Values estimated by a neural network (not first-principles results)

With ML-r2SCAN meta-GGA, we obtain for Ga$_3$O$_6$Y [I4$_1$/acd, No. 142] a lattice vibrational free energy at 1000 K of -202 meV per atom.
Calculations on LaCo2 [Fd-3m] with ML-r2SCAN meta-GGA yield a lattice vibrational free energy at 1000 K of -466 meV per atom.
Calculations on IO$_6$PtRb [P312, No. 149] with ML-r2SCAN meta-GGA yield a lattice vibrational free energy at 1000 K of -231 meV per atom.
With ML-r2SCAN meta-GGA, we obtain for AgMg$_2$ [P6$_3$/mmc, No. 194] a lattice vibrational free energy at 1000 K of -410 meV per atom.
With ML-r2SCAN meta-GGA, we obtain for Dy$_3$NbO$_7$ [C222$_1$, No. 20] a lattice vibrational free energy at 1000 K of -250 meV per atom.
Calculations on C$_{16}$H$_{12}$Cl$_3$FeN$_2$O$_2$ [P$\bar{1}$, No. 2] with ML-r2SCAN meta-GGA yield a lattice vibrational free energy at 1000 K of 18 meV per atom.
With ML-r2SCAN meta-GGA, we obtain for GdNbO4 [P2/c] a lattice vibrational free energy at 1000 K of -218 meV per atom.
Calculations on Bi$_2$K$_3$LaSe$_6$ [C2/m, No. 12] with ML-r2SCAN+rVV10 yield a lattice vibrational free energy at 1000 K of -502 meV per atom.
Calculations on Co$_7$Mg$_8$MnS$_{16}$ [Cmc2$_1$, No. 36] with ML-r2SCAN meta-GGA yield a lattice vibrational free energy at 1000 K of -314 meV per atom.
With ML-r2SCAN meta-GGA, we obtain for Ag$_3$Al$_2$F$_{12}$Li$_3$ [P2$_1$/c, No. 14] a lattice vibrational free energy at 1000 K of -276 meV per atom.
With ML-r2SCAN meta-GGA, we obtain for Ba$_2$Ge [Fm$\bar{3}$m, No. 225] a lattice vibrational free energy at 1000 K of -588 meV per atom.
With ML-r2SCAN meta-GGA, we obtain for FeO$_6$Pb$_2$Te [R3, No. 146] a lattice vibrational free energy at 1000 K of -303 meV per atom.